{"formula": "CdZnO2", "sg": "P-4m2", "case": "In on Cd's site, in the growth that favours it most", "xc": "ML-r2SCAN+rVV10 with HSE06 band edges", "remark": "further charges may be stable", "ΔE_f(q = +1) with the Fermi energy at the VBM [eV]": -1.9}